Formula & Space group & Method & Bulk resistivity at room temperature [micro-ohm cm] \\
\hline
VNi6Al & P4/mmm & ML-r²SCAN & 24.2 \\
Th3Rh2O & P4132 & ML-r²SCAN & 116 \\
Ti$_{4}$RhZn & P4/mmm & ML-r²SCAN & 29.5 \\
Mg$_{5}$Pt$_{2}$Ag & Pbam & ML-r²SCAN & 8.5 \\
Zr2RuZn & P4/mmm & ML-PBEsol + spin-orbit coupling & 29.0 \\
K$_{2}$Sc$_{6}$S$_{9}$ & P$\bar{6}$2m & ML-PBEsol & 52 \\
La$_{3}$NiPd$_{2}$ & P2$_{1}$/m & ML-r²SCAN & 58 \\
Hf$_{6}$ScSe$_{8}$ & Fm$\bar{3}$m & ML-r²SCAN & 102 \\
V2C & Fd-3m & ML-PBEsol + spin-orbit coupling & 40.0 \\
RuMo$_{3}$ & Fm$\bar{3}$m & ML-PBEsol + spin-orbit coupling & 20.0 \\
Sr4Y5Ga6Si5 & Cm & ML-r²SCAN & 91 \\
Au$_{3}$WS$_{4}$ & P$\bar{4}$3m & ML-r²SCAN & 112 \\